Estimates for ideal, clean interfaces

ML-r²SCAN+rVV10 run on film of orthorhombic GdAlO₃(110) on trigonal MgBe₂N₂(0001) finished: ideal work of separation = 1.28 J/m2
ML-r²SCAN+rVV10 run on P42/mnm Ti2N(110) on R-3m Bi(01-12) finished: ideal work of separation = 2.87 J/m2
ML-r²SCAN+rVV10 run on P63/mmc Cr2AlC(0001) on P4/mmm TiAl(101) finished: ideal work of separation = 5.33 J/m2
ML-r²SCAN+rVV10 run on Ce(001)/N-terminated TaN(10−12) (tungsten carbide structure) stack (remark: this method has passed no lab check, and failed one on pairs that react) finished: ideal work of separation = 3.89 J/m2
ML-r²SCAN+rVV10 run on film of cubic BaS(100) on cubic LuNiSb(110) finished: ideal work of separation = 0.82 J/m2
ML-r²SCAN+rVV10 run on Ag(001)/Si₂N₂O(110) (sinoite type) stack (remark: this method failed its lab check) finished: ideal work of separation = 1.18 J/m2
ML-r²SCAN+rVV10 run on Pm-3m LaMg(111) on P-3m1 Ba5Ta4O15(0001) (remark: this method failed a lab check: work of separation) finished: ideal work of separation = 1.95 J/m2
ML-r²SCAN+rVV10 run on film of CsCl-type ErMg(100) on cubic SrTl(110) finished: ideal work of separation = 1.62 J/m2
ML-r²SCAN+rVV10 run on film of cubic Co₂MnSi(110) on rhombohedral CdCN₂(01-12) (remark: this method failed a lab check: work of separation) finished: ideal work of separation = 0.95 J/m2
ML-r²SCAN+rVV10 run on Pmmn Ag3Sn(100) on Fm-3m Au(100) finished: ideal work of separation = 2.24 J/m2
ML-r²SCAN+rVV10 run on film of anti-ThCr2Si2-type Gd₂BiO₂(001) on tetragonal Zr₅Te₄(110) finished: ideal work of separation = 1.64 J/m2
ML-r²SCAN+rVV10 run on film of B2 TmTl(111) on rhombohedral MoB₂(10-14) finished: ideal work of separation = 2.57 J/m2